Estimated by a model fitted to DFT

Q: What does ML-predicted r²SCAN+rVV10 give for a film of tetragonal Rb2CaH4(001) on monoclinic MgV2O6(001)?
A: The work of separation W_sep is 0.76 J/m^2.

Q: What does ML-predicted r²SCAN+rVV10 give for Pm-3m Cu3Au(110) on P42/mnm MgF2(110) (remark: this method failed a lab check: work of separation)?
A: The work of separation W_sep is 0.58 J/m^2.

Task: estimate the ML-predicted r²SCAN+rVV10 result for Fm-3m HfN(100) on P6/mmm TiB2(10-11).
Answer: work of separation W_sep 2.65 J/m^2

Task: estimate the ML-predicted r²SCAN+rVV10 result for a film of cubic PdGa(111) on hexagonal Cd(0001).
Answer: work of separation W_sep 2.05 J/m^2

Q: What does ML-predicted r²SCAN+rVV10 give for a film of cubic MgAu(100) on tetragonal Ba2ZrS4(001) (remark: this method failed a lab check: work of separation)?
A: The work of separation W_sep is 1.02 J/m^2.

Task: estimate the ML-predicted r²SCAN+rVV10 result for a film of cubic YAg(110) on cubic Nb3Pt(100).
Answer: work of separation W_sep 3.52 J/m^2

Q: What does ML-predicted r²SCAN+rVV10 give for a film of cubic TmAu(110) on trigonal CaI2(0001) (remark: this method failed a lab check: work of separation)?
A: The work of separation W_sep is 0.44 J/m^2.

Q: What does ML-predicted r²SCAN+rVV10 give for a film of hexagonal Ti(10-10) on trigonal BaSb2O6(11-20) (remark: this method failed a lab check: work of separation)?
A: The work of separation W_sep is 5.03 J/m^2.

Q: What does ML-predicted r²SCAN+rVV10 give for a film of Ba(110) on Pd-terminated PdCoO2(0001) (delafossite type) (remark: this method has passed no lab check, and failed one on pairs that react)?
A: The work of separation W_sep is 2.94 J/m^2.

Q: What does ML-predicted r²SCAN+rVV10 give for a film of cubic NiO(100) on tetragonal PbClF(001)?
A: The work of separation W_sep is 0.53 J/m^2.

Q: What does ML-predicted r²SCAN+rVV10 give for a film of tetragonal CuAl2(101) on tetragonal NbPd3(101)?
A: The work of separation W_sep is 3.95 J/m^2.

Q: What does ML-predicted r²SCAN+rVV10 give for I4/mcm CsN3(100) on P-3m1 Pr2O3(0001)?
A: The work of separation W_sep is 0.74 J/m^2.

Q: What does ML-predicted r²SCAN+rVV10 give for Pt(001) on Ti-ended CaTiO3(010) (orthorhombic perovskite structure) (remark: this method failed a lab check: a work of adhesion's change between two substrates)?
A: The work of separation W_sep is 1.38 J/m^2.

Q: What does ML-predicted r²SCAN+rVV10 give for a film of tetragonal TaNi2(110) on hexagonal TaB2(10-11)?
A: The work of separation W_sep is 4.24 J/m^2.

Task: estimate the ML-predicted r²SCAN+rVV10 result for P-43m Cu3NbS4(100) on Pnnm FeP2(101).
Answer: work of separation W_sep 1.15 J/m^2

Task: estimate the ML-predicted r²SCAN+rVV10 result for a film of cubic Ni(110) on cubic FeSi(110) (remark: this method failed a lab check: work of separation).
Answer: work of separation W_sep 4.43 J/m^2

Task: estimate the ML-predicted r²SCAN+rVV10 result for a film of orthorhombic Ga(111) on tetragonal MgF2(100) (remark: this method failed a lab check: work of separation).
Answer: work of separation W_sep 0.33 J/m^2

Task: estimate the ML-predicted r²SCAN+rVV10 result for a film of cubic Yb(100) on hexagonal Pm(0001).
Answer: work of separation W_sep 1.72 J/m^2

Q: What does ML-predicted r²SCAN+rVV10 give for a film of Ce(111) on Ta-terminated TaN(10−12) (tungsten carbide structure) (remark: this method has passed no lab check, and failed one on pairs that react)?
A: The work of separation W_sep is 3.2 J/m^2.

Q: What does ML-predicted r²SCAN+rVV10 give for a film of cubic Ir3Ge7(110) on monoclinic CoGe(100)?
A: The work of separation W_sep is 2.52 J/m^2.

Q: What does ML-predicted r²SCAN+rVV10 give for a film of Al(001) on B-terminated Mo2B(001) (CuAl2 type) (remark: this method has passed no lab check, and failed one on pairs that react)?
A: The work of separation W_sep is 3.36 J/m^2.

Q: What does ML-predicted r²SCAN+rVV10 give for Pnma LaGaO3(110) on Pnna SnWO4(010)?
A: The work of separation W_sep is 0.93 J/m^2.

Q: What does ML-predicted r²SCAN+rVV10 give for P213 CoSi(100) on P-3m1 Ta2C(0001)?
A: The work of separation W_sep is 4.78 J/m^2.

Task: estimate the ML-predicted r²SCAN+rVV10 result for Co(0001) on Na2O(110) (antifluorite structure) (remark: this method failed a lab check: a work of adhesion's change between two substrates).
Answer: work of separation W_sep 1.22 J/m^2

Task: estimate the ML-predicted r²SCAN+rVV10 result for a film of rhombohedral Y2C(10-14) on hexagonal NbSe2(0001).
Answer: work of separation W_sep 2 J/m^2

Q: What does ML-predicted r²SCAN+rVV10 give for Cmc21 Sr2Nb2O7(010) on Fm-3m RbF(100)?
A: The work of separation W_sep is 0.58 J/m^2.

Q: What does ML-predicted r²SCAN+rVV10 give for I4/mcm CuAl2(110) on Pmmn Cu3Al(001)?
A: The work of separation W_sep is 2.9 J/m^2.

Q: What does ML-predicted r²SCAN+rVV10 give for P63/mmc Ru(0001) on Pm-3m LuMg(110)?
A: The work of separation W_sep is 3.86 J/m^2.

Q: What does ML-predicted r²SCAN+rVV10 give for a film of tetragonal MoO2(100) on monoclinic Sc2Si2O7(110) (remark: this method failed a lab check: work of separation)?
A: The work of separation W_sep is 0.52 J/m^2.

Task: estimate the ML-predicted r²SCAN+rVV10 result for a film of cubic ZrB12(110) on hexagonal Ti2InN(0001).
Answer: work of separation W_sep 5.49 J/m^2

Q: What does ML-predicted r²SCAN+rVV10 give for a film of hexagonal NbSe2(0001) on hexagonal YB2(10-11)?
A: The work of separation W_sep is 1.66 J/m^2.

Q: What does ML-predicted r²SCAN+rVV10 give for a film of CuAu(101) on HfO2(001) (tetragonal zirconia structure) (remark: this method failed a lab check: a work of adhesion's change between two substrates)?
A: The work of separation W_sep is 0.85 J/m^2.